Compound  Symmetry  Functional  Remark  Result
Ti2LiS3Cl3  #8  ML-r2SCAN  -  electronic dielectric permittivity εel (r2SCAN meta-GGA) 7.10
La3Dy3Cl4O6F2  P-1  ML-DD-RSH-CAM with spin-orbit coupling  4f levels left out  predicted electronic band gap 7.49 eV